These calculated values have been blurred a little, so none is exact

crystal	space group	system	method	remark	result
anatase TiO2	-	Al on Ti's site next to a vacancy of O	approximate HSE06	-	+2/+1 transition level relative to the CBM (downward) 2.56 eV
bulk 2H-WS2	-	one O atom in place of a host S atom in the first coordination shell of substitutional Re on the W site	approximate HSE06	-	transition level below conduction band (+1/0) 0.2 eV
monoclinic HfO2	P21/c	Y_Hf-H_i pair	approximate HSE06	-	E_C − ε(+1/0) 5.58 eV
β-Ga2O3	C2/m	F atom occupying an O site paired with a Li_Ga substitution	approximate HSE06	-	distance of the 0/-1 level below the conduction band 3.33 eV
sinoite (Si2N2O)	-	F on O's site next to P on Si's site	approximate HSE06	-	transition level below conduction band (+1/0) 4.35 eV
rock-salt MgO	-	one B atom in place of a host Mg atom adjacent to Al at a site normally held by Mg	approximate HSE06	Al_Mg–B_Mg(-1) has rearranged away from the named sites; Al_Mg–B_Mg can rearrange into a lower defect	energy of the +1/-1 transition below the conduction band bottom 1.02 eV
diamond	-	complex of B at a site normally held by C and a vacant C site at nearest-neighbour separation	approximate HSE06	-	+1/0 thermodynamic level below the CBM 4.4 eV
HfZrO4	Pc	Sc substituting for Hf and a single N atom replacing O side by side, an ordered alloy	approximate HSE06	-	energy of the 0/-2 transition below the conduction band bottom 3.37 eV
bixbyite Y2O3	-	interstitial O	approximate HSE06	-	depth of the 0/-2 level below the CBM 3.92 eV
monoclinic ZrO2	-	substitutional Si on the Zr site paired with F on the O sublattice at nearest-neighbour distance	approximate HSE06	-	E_C − ε(+1/-1) 0.49 eV